Crystal, Space group, Theory, Birefringence at 589 nm
F₁₁LaZr₂, Ibam, ML-r²SCAN shifted to the HSE06 gap, 0.0162
Hf₂K₃NaO₆, P-1, ML-r²SCAN shifted to the HSE06 gap, 0.051